Estimated by a model fitted to DFT

[ML-estimated r²SCAN+rVV10] ZrSi(010) (Cmcm) grown on Pb2ZrTiO6(110) (I4mm) [perovskite (100)] (remark: this method failed a lab check: work of separation): work per unit area to separate the interface into two free surfaces = 1.2 J/m2
[ML-estimated r²SCAN+rVV10] TiSi(110) (Pnma) grown on LuRh2(100) (Fd-3m): work per unit area to separate the interface into two free surfaces = 3.6 J/m2
[ML-estimated r²SCAN+rVV10] F-43m InP(111)A on P-3m1 La2O2S(0001): work per unit area to separate the interface into two free surfaces = 1.1 J/m2
[ML-estimated r²SCAN+rVV10] Cr3C2(001) (Pnma) grown on Li2CN2(101) (I4/mmm) (remark: this method failed a lab check: work of separation): work per unit area to separate the interface into two free surfaces = 0.7 J/m2
[ML-estimated r²SCAN+rVV10] polar orthorhombic hafnia-structured HfO2(110) with an Ag(111) overlayer (remark: this method failed a lab check: a work of adhesion's change between two substrates): reversible work per unit area to separate the interface into two free surfaces = 1 J/m2
[ML-estimated r²SCAN+rVV10] K(111) (Im-3m) grown on LiO(10-10) (P63/mmc) (remark: this method failed a lab check: work of separation): work per unit area to separate the interface into two free surfaces = 1.3 J/m2
[ML-estimated r²SCAN+rVV10] Cu3Au(111) (Pm-3m) grown on Fe(111) (Im-3m): work per unit area to separate the interface into two free surfaces = 3.1 J/m2
[ML-estimated r²SCAN+rVV10] CoSi2(111) (Fm-3m) grown on Os(10-10) (P63/mmc): work per unit area to separate the interface into two free surfaces = 4.4 J/m2
[ML-estimated r²SCAN+rVV10] Pt(110) (Fm-3m) grown on Ba3SnO(110) (Pm-3m): work per unit area to separate the interface into two free surfaces = 2.8 J/m2
[ML-estimated r²SCAN+rVV10] BaO(100) (Fm-3m) grown on CsPbF3(100) (Pm-3m): work per unit area to separate the interface into two free surfaces = 0.4 J/m2
[ML-estimated r²SCAN+rVV10] PtSi(011) with an Ir(001) overlayer (remark: this method has passed no lab check, and failed one on pairs that react): reversible work per unit area to separate the interface into two free surfaces = 4.4 J/m2
[ML-estimated r²SCAN+rVV10] CaMoO4(112) with a Sr(111) overlayer (remark: this method failed a lab check: a work of adhesion's change between two substrates): reversible work per unit area to separate the interface into two free surfaces = 1.2 J/m2